Machine-learning estimates, not calculations

We ran surrogate hybrid DFT (HSE06) on iron replacing lanthanum neighboring a lanthanum-site vacancy (Fe_La–V_La) in hexagonal La2O3 (#164) and found that its Eb for Fe_La′ + V_La′′′ → (Fe_La–V_La)′′′′ (energy released on pairing) is -0.1 eV.
We ran surrogate hybrid DFT (HSE06) on indium replacing boron neighboring strontium replacing boron (In_B–Sr_B) in h-BN (#194) and found that its Eb for In_B^× + Sr_B^× → (In_B–Sr_B)^× (energy released on pairing) is 1.08 eV.
When boron replacing silicon neighboring bismuth replacing silicon (B_Si–Bi_Si) in 4H-SiC (#186) is calculated with ML-estimated hybrid DFT (HSE06), the Eb for neutral defects (energy released on pairing) is 3.06 eV.
We ran ML-hybrid DFT (HSE06) on calcium replacing magnesium neighboring phosphorus replacing magnesium (Ca_Mg–P_Mg) in MgO (magnesium oxide) (#225) and found that its Eb for Ca_Mg^× + P_Mg′′ + e⁻ → (Ca_Mg–P_Mg)′′′ (energy released on pairing) is 0.58 eV.
When chlorine replacing oxygen neighboring niobium replacing silicon (Cl_O–Nb_Si) in sinoite (Si2N2O) is calculated with estimated hybrid DFT (HSE06), the Eb for neutral defects (energy released on pairing) is 2.54 eV.
We ran ML-predicted hybrid DFT (HSE06) on a substitutional sulfur dopant neighboring the lithium interstitial (S_Ge–Li_i) in α-Ge and found that its Eb for neutral defects (energy released on pairing) is 0.61 eV.
When fluorine replacing oxygen neighboring lutetium replacing silicon (F_O–Lu_Si) in alpha-quartz SiO2 is calculated with estimated hybrid DFT (HSE06), the Eb for Fermi level at the conduction band minimum (energy released on pairing) is 0.03 eV.
When silicon replacing oxygen neighboring zirconium replacing aluminum (Si_O–Zr_Al) in alpha-Al2O3 is calculated with estimated hybrid DFT (HSE06), the Eb for Si_O′′ + Zr_Al^× → (Si_O–Zr_Al)′′ (energy released on pairing) is 1.02 eV.
When a substitutional antimony dopant neighboring a carbon interstitial (Sb_C–C_i) in cubic diamond (C) is calculated with ML-estimated hybrid DFT (HSE06), the Eb for Sb_C^• + C_i′′ → (Sb_C–C_i)′ (energy released on pairing) is 5.02 eV.
We ran ML-hybrid DFT (HSE06) on the chlorine interstitial neighboring the hydrogen interstitial (Cl_i–H_i) in alpha-SnO (#129) and found that its Eb for Fermi level at the conduction band minimum (energy released on pairing) is 0.79 eV.
When a nitrogen-site vacancy neighboring the iron interstitial (V_N–Fe_i) in w-AlN is calculated with ML-predicted hybrid DFT (HSE06), the Eb for V_N^× + Fe_i^× → (V_N–Fe_i)^× (energy released on pairing) is 1.89 eV.
When a substitutional nitrogen dopant neighboring a silicon interstitial (N_Si–Si_i) in diamond cubic Si (#227) is calculated with ML-predicted hybrid DFT (HSE06), the Eb for N_Si^× + Si_i^• → (N_Si–Si_i)^• (energy released on pairing) is 3.59 eV.
We ran ML-hybrid DFT (HSE06) on As on O's site next to In on Al's site in rhombohedral LaAlO3 (R-3c) and found that its Eb for neutral defects (energy released on pairing) is 0.15 eV.
When arsenic replacing oxygen neighboring barium replacing hafnium (As_O–Ba_Hf) in baddeleyite-type HfO2 is calculated with ML-estimated hybrid DFT (HSE06), the Eb for As_O^••••• + Ba_Hf′′ → (As_O–Ba_Hf)^••• (energy released on pairing) is 4.1 eV.
When arsenic replacing germanium neighboring vanadium replacing germanium in zinc-blende SiGe (ordered alloy) is calculated with ML-hybrid DFT (HSE06), the Eb for As_Ge^• + vanadium_Ge^• → (As_Ge–vanadium_Ge)^•• (energy released on pairing) is -0.2 eV.
We ran ML-predicted hybrid DFT (HSE06) on copper replacing tin neighboring the copper interstitial (Cu_Sn–Cu_i) in rutile SnO2 and found that its Eb for Fermi level at the conduction band minimum (energy released on pairing) is 2.49 eV.